ML estimates for known or invented materials

We ran ML-HSE06 on Zr3FeNi4TeAs5 (I-42m) and found that its estimated SOC-corrected band gap is 0.06 eV.